# Machine-learning estimates for real and hypothetical materials

Zr₃Fe₃MoW₉ intermetallic in No. 38, neutral vacant tungsten site, in the tungsten-rich limit by ML-DFT-r2SCAN -> E_f 2.8 eV
Mn5Ga8 in R3m, neutral Ga vacancy, Ga-rich by ML-DFT-r2SCAN -> E_f 0.4 eV
copper rubidium telluride (Cu₃RbTe₄) in No. 121, neutral vacant tellurium site, in the tellurium-rich limit by ML-r2SCAN+rVV10 -> E_f 0.8 eV
Al₁₄FeCo intermetallic in No. 123, neutral vacant cobalt site, in the cobalt-rich limit by ML-DFT-r2SCAN -> E_f 1.6 eV